ML-DFT (r2SCAN) gives Fe4Pd (I4/m) a dielectric loss factor ε″ at 633 nm wavelength of 18.1.

ML-hybrid DFT (HSE06) gives RbTlGeS3 (No. 12) a predicted smallest direct band-gap energy Eg,dir of 2.85 eV.